Surrogate-model predictions

Magnesium on the hafnium site paired with a tin atom occupying a hafnium site in HfO2 (Pca21) was studied in ML-HSE06, where its complex binding energy for total charge 0 equals 0.42 eV.

Within estimated HSE06, the first-neighbour pair formed by Ca at a site normally held by Y and an extra Li atom between lattice sites in cubic Y2O3 (Ia-3) is found to have a stabilization energy of the pair in Ca_Y(-1) + Li_i(+1) → Ca_Y–Li_i(0) of 0.47 eV.

Within surrogate HSE06, Ge on Al's site next to interstitial Na in α-Al2O3 (remark: shallow levels aren't counted) is found to have a +2/0 level relative to the VBM of 5 eV.

The Mg_Si-N_O complex in ZrSiO4 (I41/amd) was studied in ML-estimated HSE06 (remark: shallow levels aren't counted), where its location of ε(-1/-2) above the valence band edge equals 2.83 eV.

Ag replacing a W atom next to Si in place of one W atom in bulk 2H-WSe2 was studied in surrogate HSE06 (remark: shallow levels aren't counted), where its energy of the -1/-2 transition above the valence band top equals 0.91 eV.

A single Ca atom replacing Sc and one F atom in an interstitial position side by side in cubic Sc2O3 was studied in surrogate HSE06, where its reaction energy gain for Ca_Sc(0) + F_i(0) → Ca_Sc–F_i(0) equals 1.34 eV.

Within ML-predicted HSE06, a complex of S on the Si site and an extra, interstitial Cr atom in diamond cubic Si (Fd-3m) is found to have a binding energy (positive if they attract) (Fermi level at mid-gap) of 0.9 eV.

Within ML-HSE06, Ag substituting for Sn paired with a Ti_Sn substitution in rutile SnO2 (P42/mnm) (remark: shallow levels aren't counted) is found to have a +2/+1 transition level relative to the CBM (downward) of 2.77 eV.

A Co interstitial beside C in place of one Si atom in SiGe, ordered as zinc blende (the real alloy is random) was studied in surrogate HSE06 (remark: shallow levels aren't counted), where its transition level above valence band (+1/0) equals 0.85 eV.

A nearest-neighbor pair of a Ta_Si substitution and substitutional Hf on the Si sublattice in β-Si3N4 was studied in ML-estimated HSE06 (remark: shallow levels aren't counted), where its -1/-2 level, VBM-referenced equals 4.9 eV.

Within ML-predicted HSE06, the Al_Ga-O_i complex in wurtzite GaN is found to have a neutral binding energy of 0.31 eV.

Within ML-predicted HSE06, Be on In's site next to O on P's site in zinc-blende InP is found to have a binding energy (attraction positive) for Be_In(-1) + O_P(+1) → Be_In–O_P(0) of 0.7 eV.

Within surrogate HSE06, a complex of Sn at a site normally held by Si and K substituting for Si at nearest-neighbour separation in alpha-quartz SiO2 is found to have a binding energy (Fermi level at the valence band's top) of 0.84 eV.

A Cu_i interstitial beside Y on the Zr site in monoclinic ZrO2 was studied in ML-estimated HSE06, where its binding energy when E_F lies at mid-gap equals 0.33 eV.

Re migration by the vacancy mechanism in ZnTe (F-43m) (zinc-blende, on Zn's site, paired with a vacancy of Zn, charge -2) was studied in ML-estimated r2SCAN, where its activation energy for migration equals 1.61 eV.

Sc on Zn's site next to interstitial Na in cubic ZnS was studied in ML-predicted HSE06 (remark: shallow levels aren't counted), where its transition level above valence band (+2/0) equals 2.62 eV.

A complex of arsenic on the indium site and antimony in place of one gallium atom in In0.5Ga0.5As, with In and Ga in alternate (001) planes (the real alloy is mostly random) was studied in surrogate HSE06, where its energy gain upon As_In(0) + Sb_Ga(+2) + e⁻ → As_In–Sb_Ga(+1) equals 0.25 eV.

Ga at an In site beside Be substituting for In in bixbyite In2O3 was studied in estimated HSE06 (remark: shallow levels aren't counted), where its 0/-1 thermodynamic level (from VBM) equals 1.27 eV.

Interstitially diffusing Ta with charge 0 in SnO (tetragonal) was studied in ML-r2SCAN, where its hopping barrier for long-range diffusion equals 1.09 eV.

P on the Ga site paired with interstitial Na in crystalline InGaZnO4, with Ga and Zn ordered in rows was studied in ML-HSE06, where its pair binding energy for a Fermi level at the valence band's top equals -0.56 eV.

A S atom occupying an O site beside Re substituting for Hf in HfZrO4 (Pc) (an ordered alloy) was studied in ML-predicted HSE06 (remark: shallow levels aren't counted), where its (0/-1) level measured from the valence band maximum equals 4.33 eV.

Li on Al's site next to interstitial Co in 2H-AlN was studied in ML-estimated HSE06 (remark: shallow levels aren't counted), where its 0/-1 level relative to the VBM equals 2.73 eV.

Sn on C's site next to interstitial Cr in diamond was studied in ML-HSE06, where its fixed-charge binding energy for Sn_C(0) + Cr_i(+1) → Sn_C–Cr_i(+1) equals 0.69 eV.

Within ML-HSE06, interstitial Li next to interstitial Li in diamond-cubic Ge (Fd-3m) is found to have an energy lowering upon pairing, Li_i(+1) + Li_i(+1) + 2 e⁻ → Li_i–Li_i(0) of 0 eV.

Cd substituting for Ga paired with Fe at a Ga site in monoclinic Ga2O3 was studied in surrogate HSE06 (remark: shallow levels aren't counted), where its transition level above valence band (+1/0) equals 0.64 eV.

Within ML-estimated r2SCAN, Cl(Nb) diffusing via V(Nb) in Nb (bcc) is found to have a migration barrier of 1.13 eV.

Within ML-predicted r2SCAN, Fe hopping via vacancies in NiSi2 (Fm-3m) (fluorite-type, on Si's site, paired with a vacancy of Si) is found to have a diffusion barrier of 1.81 eV.

Nb at a site normally held by C as a nearest neighbour of Sc on the Si sublattice in 4H-SiC was studied in surrogate HSE06, where its pair binding energy at total charge +2 equals 1.55 eV.

Cd atom at an interstitial site in the +2 charge state in GaAs (F-43m) (zinc-blende) was studied in estimated HSE06, where its migration barrier equals 0.59 eV.

The interstitial Ge atom in the -2 charge state in bulk hexagonal BN was studied in ML-predicted HSE06, where its energy barrier for diffusion (excluding formation) equals 0.66 eV.

A Li atom at an interstitial site beside the Al vacancy in B3 AlAs was studied in estimated HSE06, where its binding energy (positive if they attract) (between neutral defects) equals 2.21 eV.

One Ti atom in place of a host Hf atom with Se on the O sublattice as its nearest neighbour in hafnon (HfSiO4) was studied in ML-estimated HSE06 (remark: shallow levels aren't counted), where its depth of the +2/+1 level below the CBM equals 5.73 eV.